Estimated by a model fitted to DFT

1. beta-Ga2O3 [C2/m], interstitial Cu next to interstitial O: ML-predicted HSE06 hybrid DFT (remark: shallow levels aren't counted) (0/+) donor level above the valence band 2.66 eV
2. Si2N2O [Cmc21], Hf on Si's site next to a vacancy of Si: ML-estimated HSE06 hybrid DFT (remark: shallow levels aren't counted) (3−/2−) triple acceptor level above the valence band 4.08 eV
3. bixbyite In2O3 [Ia-3], silver–rhenium complex (AgIn–ReIn): ML-predicted HSE06 hybrid DFT (remark: shallow levels aren't counted) (+/2+) double donor level above the valence band 1.72 eV
4. theta-Al2O3 [C2/m], hydrogen–sodium complex (H_i–Na_i): ML-HSE06 hybrid DFT (remark: shallow levels aren't counted) (0/2+) transition level above the valence band 3.68 eV
5. zinc-blende AlAs, fluorine–lanthanum complex (FAs–LaAl): ML-HSE06 hybrid DFT (remark: shallow levels aren't counted) (0/+) donor level above the valence band 0.9 eV
6. HfSiO4 [I41/amd], La on Si's site next to Y on Si's site: estimated HSE06 hybrid DFT (remark: shallow levels aren't counted) (2−/−) double acceptor level above the valence band 1.97 eV
7. wurtzite GaN, lithium–tin complex (LiGa–SnGa): ML-HSE06 hybrid DFT (remark: shallow levels aren't counted) (0/+) donor level above the valence band 0.22 eV
8. rutile GeO2 [P42/mnm], F on O's site next to Nb on Ge's site: ML-estimated HSE06 hybrid DFT (remark: shallow levels aren't counted) (0/2+) transition level above the valence band 3.64 eV
9. 3C-CSi, beryllium–hydrogen complex (Be_i–H_i): ML-estimated HSE06 hybrid DFT (remark: shallow levels aren't counted) (+/3+) transition level above the valence band 0.33 eV
10. HfO4Zr [Pc], lanthanum–silicon complex (LaHf–SiZr), chemically ordered alloy: ML-HSE06 hybrid DFT (remark: shallow levels aren't counted) (0/+) donor level above the valence band 0.81 eV
11. cubic AsGa, selenium–lithium complex (Se_As–Li_i): estimated HSE06 hybrid DFT (remark: shallow levels aren't counted) (0/2+) transition level above the valence band 1.2 eV
12. zircon-type O4SiZr, niobium–niobium complex (NbSi–NbZr): ML-predicted HSE06 hybrid DFT (remark: shallow levels aren't counted) (2−/−) double acceptor level above the valence band 5.87 eV